Estimates, from a fitted model

ML-estimated bulk modulus [GPa]:
SiHg2Se4 is 41
InCeO3 is 150
Hg3Ga2Na6O9 is 58
Na2LaO3 is 73
Ge0.08SeSn0.92 is 34
Ir0.59Fe0.41 is 270
GeN is 80
As3CoP4 is 100
SbRuP is 140
Al1.16Pt2.84 is 240
Ag2ZnS4N4 is 25
Ba0.98Sr0.02Cl2 is 32
Ta2.55Nb0.45Si0.9 is 210
TiLa is 44
Mo2Ga2N is 170
Mn6Yb6Cs4O23 is 90